Surrogate-model predictions

At the ML-estimated HSE06 level, B on Zr's site next to Cu on Zr's site in monoclinic ZrO2 shows a binding energy of the -2 complex of 0.75 eV.
At the ML-predicted HSE06 level, Mg on Al's site next to interstitial Mn in corundum (Al2O3) (remark: shallow levels aren't counted) shows a distance of the +3/+2 level below the conduction band of 6.94 eV.
According to ML-estimated HSE06, the first-neighbour pair formed by a single K interstitial and an interstitial H atom in wurtzite AlN has a binding energy for all-neutral constituents of 4.15 eV.
According to estimated HSE06, the S_O substitutional defect adjacent to a single Sc atom replacing Al in rhombohedral perovskite LaAlO3 has an energy lowering upon pairing, S_O(+4) + Sc_Al(0) → S_O–Sc_Al(+4) of 0.34 eV.
At the ML-predicted HSE06 level, Ti on the C sublattice next to N at a site normally held by C in C in Fd-3m shows a binding energy (positive if they attract) (N_C(0) + Ti_C(0) → N_C–Ti_C(0)) of 2.16 eV.
At the ML-predicted HSE06 level, the Ca_In-Y_In complex in bixbyite In2O3 in Ia-3 shows a stabilization energy of the pair in Ca_In(+1) + Y_In(0) → Ca_In–Y_In(+1) of 0.17 eV.
At the ML-r2SCAN level, the +2 state of Ta interstitial in cuprite Cu2O shows a migration enthalpy of 0.72 eV.
According to surrogate HSE06, the Al_Ga-Co_i complex in wurtzite GaN in P63mc has a binding energy (positive if they attract) (Al_Ga(0) + Co_i(+1) → Al_Ga–Co_i(+1)) of 0 eV.
According to ML-HSE06, As on the Zn site next to a Re_Zn substitution in cubic ZnS has a fixed-charge binding energy (q = +2) of -0.22 eV.
At the ML-predicted r²SCAN level, interstitial vanadium diffusion in HfO2 in #29 (polar orthorhombic, +3 charge state) shows a migration barrier of 2.5 eV.
At the ML-predicted DFT-HSE06 level, a defect pair of an interstitial Cr atom and an interstitial vanadium atom in cubic cerium dioxide shows a pair binding energy ((Crᵢ-vanadiumᵢ)³⁺ formed from Crᵢ⁺ + vanadiumᵢ²⁺, > 0 is attractive) of 0.51 eV.
According to ML-estimated HSE06, a single Ag atom replacing Si adjacent to N at an interstitial site in beta-Si3N4 (remark: shallow levels aren't counted) has a E(0/-1) − E_VBM of 1.69 eV.
According to ML-predicted HSE06, the Cl_O-Nb_Ge complex in quartz-type GeO2 (remark: shallow levels aren't counted) has a +2/+1 charge-state transition energy above the VBM of 3.47 eV.
At the estimated HSE06 level, a nearest-neighbor pair of a Cu_i interstitial and O at an As site in zinc-blende BAs shows a binding energy of the complex formed via O_As(0) + Cu_i(+1) → O_As–Cu_i(+1) of 0.71 eV.
At the estimated HSE06 level, the C_P-Ca_In complex in zinc-blende InP shows a reaction energy gain for C_P(-1) + Ca_In(-1) → C_P–Ca_In(-2) of -0.31 eV.
According to ML-HSE06, the first-neighbour pair formed by Sn substituting for Ga and an extra F atom between lattice sites in zinc-blende GaAs has a binding energy (positive if they attract) (Sn_Ga(+1) + F_i(-1) → Sn_Ga–F_i(0)) of 0.4 eV.
According to surrogate HSE06, one Si atom in place of a host Ti atom directly beside Al at a site normally held by Ti in rutile TiO2 in P42/mnm has a binding energy for Al_Ti(-1) + Si_Ti(0) → Al_Ti–Si_Ti(-1) of 0.06 eV.
According to ML-predicted HSE06, an Y_Zn substitution beside substitutional gallium on the zinc sublattice in InGaZnO4 in P2/m (an ordered alloy) has a binding energy of the complex formed via Ga_Zn(+1) + Y_Zn(+1) → Ga_Zn–Y_Zn(+2) of -0.29 eV.
According to ML-HSE06, Ti at a site normally held by Zn and a vacancy left by a missing Zn atom side by side in cubic ZnTe has a binding energy (positive if they attract) (Ti_Zn(+2) + v_Zn(-2) → Ti_Zn–v_Zn(0)) of 1.27 eV.
At the estimated HSE06 level, the 1NN complex of the Be interstitial with one Sc atom in place of a host Be atom in bromellite (BeO) shows a binding energy (Fermi level at the valence band's top) of -1.38 eV.
At the surrogate HSE06 level, interstitial Co next to interstitial N in zircon, ZrSiO4 shows a binding energy with pair and constituents neutral of 3.55 eV.
At the ML-HSE06 level, a nearest-neighbor pair of a Li interstitial and Ba at a Ca site in fluorite CaF2 (remark: shallow levels aren't counted) shows a +1/-1 charge-state transition energy above the VBM of 8.86 eV.
According to estimated HSE06, iodine replacing an oxygen atom next to sodium at a magnesium site in MgO in Fm-3m (remark: shallow levels aren't counted) has a ε(+1/0) above the valence band maximum of 1.03 eV.
According to surrogate HSE06, Ag on Si's site next to P on Si's site in silicon (remark: shallow levels aren't counted) has a transition level above valence band (+1/0) of 0.31 eV.
At the estimated HSE06 level, a complex of Zn on the Si site and a Co atom at an interstitial site in zinc-blende SiGe in F-43m (an ordered alloy) shows a binding energy for all-neutral constituents of 1.65 eV.
According to ML-estimated HSE06, the N_O-F_i pair in wurtzite ZnO in P63mc has a binding energy (positive if they attract) (N_O(0) + F_i(-1) → N_O–F_i(-1)) of 0.32 eV.
At the ML-predicted HSE06 level, the F_N-Be_i complex in orthorhombic Si2N2O (remark: shallow levels aren't counted) shows a transition level for +4/+2 relative to the VBM of 1.32 eV.
According to estimated HSE06, P_int(-1) in β-Ga2O3 has a hopping barrier for long-range diffusion of 0.88 eV.
At the surrogate HSE06 level, a nearest-neighbor pair of a Cu atom at an interstitial site and a V_Zr vacancy in Hf0.5Zr0.5O2 in hafnia's polar orthorhombic form, with Hf and Zr in alternate (001) planes (remark: shallow levels aren't counted) shows a +1/-1 level relative to the VBM of 1.41 eV.
At the ML-estimated r2SCAN level, La migration by the interstitial mechanism in Y3Al5O12 in Ia-3d (garnet, charge +3) shows a migration barrier of 1.67 eV.
According to ML-predicted HSE06, calcium at a molybdenum site beside carbon substituting for sulfur in 2H-MoS2 has a binding energy (positive if they attract) (C_S(0) + Ca_Mo(-1) → C_S–Ca_Mo(-1)) of 1 eV.
According to surrogate HSE06, C in place of one Se atom next to a F atom at an interstitial site in zinc-blende ZnSe in F-43m (remark: shallow levels aren't counted) has a ε(-1/-2) referenced to the valence band edge of 1.54 eV.